Surrogate-model predictions

Within ML-estimated r²SCAN+rVV10, cubic Nb3Ge(110) covered by cubic ErSb(100) is found to have a work of separation W_sep of 2.31 J m⁻².
Within ML-estimated r²SCAN+rVV10, L12 ScRh3(111) covered by trigonal Ta2C(0001) is found to have a work of separation W_sep of 5.34 J m⁻².
tetragonal CsAgO(110) covered by orthorhombic ZrGe2(021) was studied in ML-estimated r²SCAN+rVV10 (remark: this method failed a lab check: work of separation), where its work of separation W_sep equals 0.55 J m⁻².
hexagonal MoS2(0001) covered by tetragonal FePd(101) was studied in ML-estimated r²SCAN+rVV10 (remark: this method failed a lab check: work of separation), where its work of separation W_sep equals 1.23 J m⁻².
Within ML-estimated r²SCAN+rVV10, fcc Rh(100) covered by tetragonal Sr2Nb5O9(001) is found to have a work of separation W_sep of 2.2 J m⁻².
hexagonal La(0001) covered by tetragonal ZrH2(112) was studied in ML-estimated r²SCAN+rVV10, where its work of separation W_sep equals 2.17 J m⁻².
Within ML-estimated r²SCAN+rVV10, fcc Ni(111) covered by tetragonal CoGa3(111) is found to have a work of separation W_sep of 3.33 J m⁻².
rhombohedral RbYS2(10-11) covered by fcc Ni(111) was studied in ML-estimated r²SCAN+rVV10 (remark: this method failed a lab check: work of separation), where its work of separation W_sep equals 1.06 J m⁻².
Within ML-estimated r²SCAN+rVV10, α-MoB(001) covered by hexagonal PtSb(10-11) is found to have a work of separation W_sep of 2.67 J m⁻².
Within ML-estimated r²SCAN+rVV10, orthorhombic Mo2C(111) covered by trigonal Ag2F(01-11) is found to have a work of separation W_sep of 2.8 J m⁻².
Within ML-estimated r²SCAN+rVV10, I4/mcm Zr2Si(001) on Fm-3m Rh(100) is found to have a work of separation W_sep of 5.42 J m⁻².
Within ML-estimated r²SCAN+rVV10, cubic CaO(100) covered by tetragonal ZrH2(101) (remark: this method failed a lab check: work of separation) is found to have a work of separation W_sep of 0.65 J m⁻².
Within ML-estimated r²SCAN+rVV10, chalcopyrite-type CuPN2(101) covered by L12 HfIr3(100) (remark: this method failed a lab check: work of separation) is found to have a work of separation W_sep of 3.58 J m⁻².
γ′-Cu3Al(100) covered by fcc Pd(111) was studied in ML-estimated r²SCAN+rVV10, where its work of separation W_sep equals 4.01 J m⁻².
rhombohedral Ti8C5(0001) covered by antiperovskite Ti3InN(110) was studied in ML-estimated r²SCAN+rVV10, where its work of separation W_sep equals 4.26 J m⁻².
Within ML-estimated r²SCAN+rVV10, hexagonal Ti2InN(0001) covered by hexagonal Ta4AlC3(0001) is found to have a work of separation W_sep of 5.64 J m⁻².